Q: What does ML-r2SCAN+rVV10 with HSE06 band edges give for a Pb2OClF(001)/AgTaF6(001) junction?
A: The valence-band edge of the film above that of the substrate is 0.82 eV.

Task: estimate the ML-r2SCAN+rVV10 with HSE06 band edges result for a Li3TaO4(20-1)/Th3N4(0001) junction.
Answer: valence-band edge of the film above that of the substrate -3.08 eV

Task: estimate the ML-r2SCAN+rVV10 with HSE06 band edges result for Pnma PbCl2(100) on Pnma Ca3GeO(100).
Answer: valence-band edge of the film above that of the substrate -3.83 eV

Task: estimate the ML-r2SCAN+rVV10 with HSE06 band edges result for a SrTe(100)/NaI(110) junction.
Answer: valence-band edge of the film above that of the substrate 1.59 eV

Task: estimate the ML-r2SCAN+rVV10 with HSE06 band edges result for a RbLaS2(10-14)/cubic ZrO2(110) junction.
Answer: valence-band edge of the film above that of the substrate 1.26 eV

Q: What does ML-r2SCAN+rVV10 with HSE06 band edges give for an YNbO4(010)/InSe(0001) (P63/mmc) junction?
A: The valence-band edge of the film above that of the substrate is -2.67 eV.

Q: What does ML-r2SCAN+rVV10 with HSE06 band edges give for P4/nmm PrOCl(001) on F-43m AlSb(110) (remark: 4f levels left out)?
A: The valence-band edge of the film above that of the substrate is -3.19 eV.

Task: estimate the ML-r2SCAN+rVV10 with HSE06 band edges result for Fdd2 Au2O3(010) on Pnma La2TiO5(001).
Answer: valence-band edge of the film above that of the substrate 0.39 eV